## Pd3TiSb2P2 (P3m1)
ML-r²SCAN results
elastic stiffness constant C12: 104 GPa

## Sc4CoAsSe2 (P2/m)
ML-r²SCAN results
elastic stiffness constant C12: 48 GPa

## La6Ge2P3S (C2/m)
ML-r2SCAN+rVV10 results
elastic stiffness constant C12: 37 GPa

## C16H26Ca2Cl4Zn12 (P-31m)
ML-r2SCAN+rVV10 results
elastic stiffness constant C12: 23 GPa

## Ga-Mn compound GaMn7 (P21/c)
ML-r²SCAN results
elastic stiffness constant C12: 51 GPa

## Ba-Zn-Al compound Ba3Zn9Al2 (Immm)
ML-r²SCAN results
elastic stiffness constant C12: 28 GPa

## Mg3Ni3SbN2 (P-3m1)
ML-r²SCAN results
elastic stiffness constant C12: 100 GPa

## LaCuPdSbAs (Cm)
ML-r²SCAN results
elastic stiffness constant C12: 68 GPa

## Mg-Rh-Ga compound MgRh4Ga3 (R-3m)
ML-r²SCAN results
elastic stiffness constant C12: 129 GPa

## Y3H3CdGa2 (P-62m)
ML-r²SCAN results
elastic stiffness constant C12: 35 GPa

## Ti-Be-Cr compound TiBe3Cr8 (R3m)
ML-r²SCAN results
elastic stiffness constant C12: 92 GPa

## C8H20AlNO (P-1)
ML-r2SCAN+rVV10 results
elastic stiffness constant C12: 6 GPa

## CsLiN2H4S2O6 (P-1)
ML-r²SCAN results
elastic stiffness constant C12: 13 GPa

## Ba-La-In-Cu compound BaLaIn2Cu4 (P21/c)
ML-r²SCAN results
elastic stiffness constant C12: 39 GPa

## Mg3ZnSe4 (Pmn21)
ML-r2SCAN+rVV10 results
elastic stiffness constant C12: 44 GPa

## OsTaNi6 (P-6m2)
ML-r²SCAN results
elastic stiffness constant C12: 183 GPa

## strontium palladium selenide SrPdSe2 (Cmcm)
ML-r2SCAN+rVV10 results
elastic stiffness constant C12: 29 GPa

## Y2AuMg (P4/mmm)
ML-r²SCAN results
elastic stiffness constant C12: 48 GPa

## HfTa5Te9S3 (P-31m)
ML-r²SCAN results
elastic stiffness constant C12: 24 GPa

## bismuth indium arsenide BiIn5As (P4/mmm)
ML-r²SCAN results
elastic stiffness constant C12: 37 GPa

## Mo-Pd-Rh compound MoPd2Rh3 (P213)
ML-r²SCAN results
elastic stiffness constant C12: 196 GPa

## NaGaCl2F2 (Cmcm)
ML-r²SCAN results
elastic stiffness constant C12: 12 GPa

## antimony trichloride difluoride (SbCl3F2) (I-4)
ML-r2SCAN+rVV10 results
elastic stiffness constant C12: 5 GPa

## Pt-Au-In compound Pt2Au3In3 (P-62m)
ML-r²SCAN results
elastic stiffness constant C12: 121 GPa

## Al16Ga2Ag3Pt3Rh12 (P4/mmm)
ML-r²SCAN results
elastic stiffness constant C12: 127 GPa

## Nb2FeNi3Ge4 (P-4m2)
ML-r²SCAN results
elastic stiffness constant C12: 131 GPa

## Pr3Zn2Ni3Ge (R-3m)
ML-r²SCAN results
elastic stiffness constant C12: 67 GPa

## La-Co-Ga compound La4Co3Ga (Pm)
ML-r²SCAN results
elastic stiffness constant C12: 38 GPa

## W-Pa compound WPa2 (P6222)
ML-r²SCAN results
elastic stiffness constant C12: 126 GPa

## Tb5ThZnPd4Au3 (P-4m2)
ML-r²SCAN results
elastic stiffness constant C12: 81 GPa

## strontium oxide Sr2O3 (R-3)
ML-r²SCAN results
elastic stiffness constant C12: 59 GPa

## aluminum platinum silicide AlPt7Si2 (I4/mmm)
ML-r²SCAN results
elastic stiffness constant C12: 212 GPa